Learned estimates of DFT results (not calculations).

When a V_Os^0 center in OsCo [Cmmm, orthorhombic] (Os-rich) is calculated with ML-r²SCAN, the formation energy before geometry optimization is 2.1 eV.
We ran ML-r²SCAN+rVV10 on a neutral As vacancy in Rb3As [P63/mmc] (As-rich) and found that its formation energy before geometry optimization is 2.5 eV.